AuRh2Ca [R3m] by ML-r²SCAN -> lowest plasma frequency 2.64 eV
Mo4H5FO2 [P21/c] by ML-r2SCAN+rVV10 -> mean phonon frequency 683 cm-1
Sn2Au2Sr [P4/nmm] by ML-r²SCAN -> rms Fermi velocity 8.4 ×10⁵ m/s
La2GaTe3 [P2/m] by ML-r2SCAN+rVV10 -> estimated band gap with spin-orbit coupling 0.01 eV
FeSb3O6 [P63/mmc] by ML-r2SCAN+U -> magnon bandwidth 20.4 meV
ordered Sr0.6Ca0.4LaAgTe3 [Pm] by ML-r2SCAN+rVV10 -> vibrational free energy (100 K) 8.1 meV/atom
Ca2Cu3ZnAl4 [P-4m2] by ML-r²SCAN -> highest plasma frequency 6.45 eV
Se2TcMn3 [R-3m] by ML-r²SCAN -> cohesive energy 3.91 eV/atom